Machine-learning estimates, not calculations

monoclinic ZrO2, substitutional Ga on the Zr site adjacent to the Ni interstitial; ML-predicted HSE06; binding energy (positive if they attract) (Fermi level at the conduction band's bottom) 0.66 eV
ferroelectric orthorhombic HfO2, substitutional Be on the Hf sublattice next to a C_Hf substitution; ML-HSE06; binding energy (attraction positive) for Be_Hf(-2) + C_Hf(-2) → Be_Hf–C_Hf(-4) 0.26 eV
wurtzite ZnO, H_i-Li_i pair; estimated HSE06; complex binding energy for total charge +2 -0.34 eV
silicon, single Zn atom replacing Si next to a single Sb atom replacing Si; surrogate HSE06; binding energy (positive if they attract) (Fermi level at the conduction band's bottom) 1.2 eV
h-BN (space group P63/mmc), nearest-neighbor pair of Na in place of one B atom and a Cl_N substitution; ML-HSE06; binding energy (positive if they attract) (Cl_N(+2) + Na_B(-2) → Cl_N–Na_B(0)) 4.53 eV
alpha-GaN, Ba on Ga's site next to In on Ga's site; ML-HSE06; binding energy (positive if they attract) (Ba_Ga(0) + In_Ga(0) → Ba_Ga–In_Ga(0)) 0.03 eV
bixbyite In2O3 (space group Ia-3), P on the O sublattice paired with the K_i defect at nearest-neighbour distance; ML-estimated HSE06; association energy for P_O(+4) + K_i(+1) → P_O–K_i(+5) -1.11 eV
β-Si3N4, first-neighbour pair formed by the Mg-on-Si substitution and substitutional Ca on the Si site; surrogate HSE06; reaction energy gain for Ca_Si(0) + Mg_Si(-1) → Ca_Si–Mg_Si(-1) 1.06 eV
rhombohedral LaAlO3, nearest-neighbor pair of a Ge_La substitution and C in place of one O atom; ML-estimated HSE06; charge-neutral pair binding energy 2.71 eV
Hf0.5Zr0.5O2 in hafnia's polar orthorhombic form, with Hf and Zr in alternate (001) planes, Y on the Hf sublattice directly beside the Cd-on-Hf substitution; estimated HSE06; defect-pair binding energy for Cd_Hf(+1) + Y_Hf(0) → Cd_Hf–Y_Hf(+1) 0.68 eV
beta-Ga2O3, Si on O's site next to interstitial Fe; ML-estimated HSE06; Fermi-level-dependent binding energy at mid-gap 0.03 eV
zinc-blende InP (space group F-43m), As on In's site next to interstitial Cl; ML-predicted HSE06; charge-conserving binding energy for As_In(0) + Cl_i(-1) → As_In–Cl_i(-1) 0.76 eV
diamond-cubic Ge (space group Fd-3m), 1NN complex of Ni on the Ge sublattice with one As atom in place of a host Ge atom; surrogate HSE06; binding energy when E_F lies at mid-gap 0.84 eV
alpha-quartz SiO2, interstitial Si atom as a nearest neighbour of Nb substituting for Si; surrogate HSE06; defect-pair binding energy for Nb_Si(+1) + Si_i(0) → Nb_Si–Si_i(+1) 2.81 eV
zinc-blende GaAs, complex of interstitial copper and an extra, interstitial hydrogen atom; ML-estimated HSE06; complex binding energy with E_F at the valence band's top -0.12 eV
zinc-blende ZnTe, C_Te-H_i pair; surrogate HSE06; binding energy (positive if they attract) (Fermi level at mid-gap) 2.04 eV